Estimated by a model fitted to DFT

The Ni-Sr pair ($\mathrm{Ni_{i}}$–$\mathrm{Sr_{Zr}}$) in monoclinic zirconium dioxide in P2$_1$/c, no. 14 was studied in ML-HSE06 hybrid DFT, where its pair binding energy (($\mathrm{Sr_{Zr}}$–$\mathrm{Ni_{i}}$)[-] formed from $\mathrm{Sr_{Zr}}$[2-] + $\mathrm{Ni_{i}}$[+], energy cost of separating the pair) equals 0.76 eV.
Within surrogate HSE06 hybrid DFT, the vacancy-Au pair (VC–AuSi) in 4H-silicon carbide in P6$_3$mc, no. 186 (remark: shallow levels aren't counted) is found to have a (-/2-) thermodynamic transition level above the valence band edge of 2.7 eV.
Migration of the W interstitial in diamond-cubic silicon in Fd-3m, no. 227 (q=-1) was studied in ML-HSE06 hybrid DFT, where its migration barrier equals 1.69 eV.
Fe on Si's site next to interstitial N in alpha-quartz SiO2 in P3221 was studied in ML-estimated HSE06 hybrid DFT, where its pair binding energy (($\mathrm{Fe_{Si}}$–$\mathrm{N_{i}}$)[-] formed from $\mathrm{Fe_{Si}}$[-] + $\mathrm{N_{i}}$[0], energy cost of separating the pair) equals 0.63 eV.
The Ti-Re pair (TiZr–ReZr) in ordered Hf$_{0.5}$Zr$_{0.5}$O$_2$ in Pc, no. 7 (ordered arrangement of the alloy atoms) was studied in estimated HSE06 hybrid DFT, where its pair binding energy (($\mathrm{Re_{Zr}}$–$\mathrm{Ti_{Zr}}$)[0] formed from $\mathrm{Re_{Zr}}$[0] + $\mathrm{Ti_{Zr}}$[0], energy cost of separating the pair) equals 0.13 eV.
Migration of the Ti interstitial in wurtzite beryllia in P6$_3$mc, no. 186 (q=+4) was studied in ML-estimated HSE06 hybrid DFT, where its migration barrier equals 2.29 eV.
Within ML-estimated HSE06 hybrid DFT, La on Hf's site next to interstitial N in monoclinic HfO2 in P21/c is found to have a pair binding energy (($\mathrm{La_{Hf}}$–$\mathrm{N_{i}}$)[+] formed from $\mathrm{La_{Hf}}$[-] + $\mathrm{N_{i}}$[2+], energy cost of separating the pair) of 0.92 eV.
The K-C pair ($\mathrm{K_{i}}$–$\mathrm{C_{N}}$) in beta-silicon nitride was studied in ML-predicted HSE06 hybrid DFT, where its pair binding energy (($\mathrm{C_{N}}$–$\mathrm{K_{i}}$)[2+] formed from $\mathrm{C_{N}}$[+] + $\mathrm{K_{i}}$[+], energy cost of separating the pair) equals -0.51 eV.
Lu on Mo's site next to O on S's site in 2H-MoS2 in P63/mmc was studied in ML-estimated HSE06 hybrid DFT, where its pair binding energy (($\mathrm{Lu_{Mo}}$–$\mathrm{O_{S}}$)[-] formed from $\mathrm{Lu_{Mo}}$[-] + $\mathrm{O_{S}}$[0], energy cost of separating the pair) equals 0.63 eV.
Within surrogate HSE06 hybrid DFT, the F-Sr pair ($\mathrm{F_{i}}$–$\mathrm{Sr_{Ga}}$) in monoclinic gallium(III) oxide is found to have a pair binding energy (($\mathrm{Sr_{Ga}}$–$\mathrm{F_{i}}$)[0] formed from $\mathrm{Sr_{Ga}}$[0] + $\mathrm{F_{i}}$[0], energy cost of separating the pair) of 1.19 eV.
Cd on Sn's site next to Zn on Sn's site in rutile SnO2 in P42/mnm was studied in ML-HSE06 hybrid DFT (remark: shallow levels aren't counted), where its (2-/3-) thermodynamic transition level above the valence band edge equals 2.03 eV.
La on Al's site next to S on O's site in α-Al2O3 in R-3c was studied in ML-HSE06 hybrid DFT (remark: shallow levels aren't counted), where its (+/0) thermodynamic transition level above the valence band edge equals 2.14 eV.
Be on In's site next to P on In's site in bixbyite In2O3 in Ia-3 was studied in surrogate HSE06 hybrid DFT (remark: shallow levels aren't counted), where its (2+/+) thermodynamic transition level above the valence band edge equals 0.78 eV.
Within surrogate HSE06 hybrid DFT, the F-B pair ($\mathrm{F_{i}}$–$\mathrm{B_{In}}$) in ZB indium(III) phosphide is found to have a pair binding energy (($\mathrm{B_{In}}$–$\mathrm{F_{i}}$)[0] formed from $\mathrm{B_{In}}$[0] + $\mathrm{F_{i}}$[0], energy cost of separating the pair) of 0.41 eV.
Within surrogate HSE06 hybrid DFT, the Ga-C pair ($\mathrm{Ga_{i}}$–$\mathrm{C_{i}}$) in wurtzite gallium(III) nitride (remark: shallow levels aren't counted) is found to have a (3+/2+) thermodynamic transition level below the conduction band edge of 2.1 eV.
The Mg-Ag pair (MgGa–AgGa) in zinc-blende gallium(III) arsenide in F-43m, no. 216 was studied in ML-estimated HSE06 hybrid DFT (remark: shallow levels aren't counted), where its (-/2-) thermodynamic transition level below the conduction band edge equals 0.88 eV.